Estimates, from a fitted model

ML-estimated band-gap energy [eV]:
BeAg2Cl4 4.29
GaAs0.96P0.04 1.45
SiSSe 2.61
ScV2NSe5 0.45
SiHg2Sb4Se10 1.20
Na2Cd2S3 2.68
Zn0.22Ca0.78Ga2O4 (space group Fd-3m) 4.69
Cs2Cd(SO3)2 5.24
Rb2TeI3.6F2.4 1.72
Dy2TiO5 3.80
GdGaCuN2O9 3.12
Fe(BiO3)2 1.15
In0.122Ga0.878Sb0.84As0.16 0.61
BCsS2 3.76
Mn0.1Tl0.9I 2.53
CsSnNb6Cl18 (space group P-31c) 1.21
ZnAs4O11 4.17
SbAsPb0.85Bi0.15S4 1.60
Cs2AlPdBr9 1.68
Mg0.8Zn0.2O 6.04
RbLa3GeO7 4.95
Hg2ZnTe2.76S0.24 0.44
Al4CoCd2ClO9 3.47
Sb1.5Cu0.79Se2.21 0.99
MgRe3GeP6 0.61
In0.7Ga0.3CuSe2 1.15
GdAl3V4O12 1.61
Li0.07Cs0.93AsS2 2.42
CdSe0.64S0.36 1.91
Cs2Li2SiS4 4.13
SrCa2InN3 1.65
BaSiHgSe4 2.71